Estimated by a model fitted to DFT

Ga$_{2}$O$_{3}$(10$\bar{1}$1) [R$\bar{3}$c] grown on BaMg$_{2}$Bi$_{2}$(10$\bar{1}$1) [P$\bar{3}$m1] was studied in ML-estimated r2SCAN+rVV10, where its work of separation equals 1.17 J/m².
Within ML-estimated r2SCAN+rVV10, I4/mcm Ni2B(211) on Fm-3m Pt(110) is found to have a work of separation of 4.18 J/m².
TiSi(001) [Pnma] grown on ZrNi$_{3}$(10$\bar{1}$0) [P6$_{3}$/mmc] was studied in ML-estimated r2SCAN+rVV10, where its work of separation equals 3.78 J/m².
Within ML-estimated r2SCAN+rVV10, In(101) [I4/mmm] grown on Rh$_{2}$P(111) [Fm$\bar{3}$m] is found to have a work of separation of 2.21 J/m².